Machine-learning estimates, not calculations

Compound	Theory	Remark	Result
F-43m InP(110) on Fm-3m K2Pt(110)	surrogate r2SCAN+rVV10	-	interface separation energy 1 J m-2
AlB$_2$(10$\bar{1}$1) grown on ZnCr$_2$O$_4$(110)	surrogate r2SCAN+rVV10	this method failed a lab check: work of separation	interface separation energy 2.3 J m-2
Pd(111) on YF3(001) (β-YF3 structure)	surrogate r2SCAN+rVV10	this method failed a lab check: a work of adhesion's change between two substrates	work of interfacial separation per unit area 0.7 J m-2
Fm-3m PmPo(100) on F-43m ScPdSb(110)	surrogate r2SCAN+rVV10	this method failed a lab check: work of separation	interface separation energy 1.3 J m-2
Ta$_3$AlC$_2$(0001) grown on hexagonal La(0001)	surrogate r2SCAN+rVV10	-	interface separation energy 3.1 J m-2
NiSb(10$\bar{1}$0) grown on Sc$_2$C(0001)	surrogate r2SCAN+rVV10	-	interface separation energy 2.4 J m-2
ScAl$_3$(110) grown on Bi(0001)	surrogate r2SCAN+rVV10	-	interface separation energy 1 J m-2
Ra(110) grown on CuAlS$_2$(110)	surrogate r2SCAN+rVV10	this method failed a lab check: work of separation	interface separation energy 1 J m-2
P6/mmm YCo5(0001) on P63/mmc GaS(0001)	surrogate r2SCAN+rVV10	this method failed a lab check: work of separation	interface separation energy 1.1 J m-2
Pm-3m LaCd(100) on Pnma LaLuO3(100)	surrogate r2SCAN+rVV10	this method failed a lab check: work of separation	interface separation energy 1.5 J m-2
Sr(111) on Pd2Si(0001) (Fe2P structure)	surrogate r2SCAN+rVV10	this method has passed no lab check, and failed one on pairs that react	work of interfacial separation per unit area 2.1 J m-2
TaB(111) grown on SnO$_2$(101)	surrogate r2SCAN+rVV10	this method failed a lab check: work of separation	interface separation energy 3 J m-2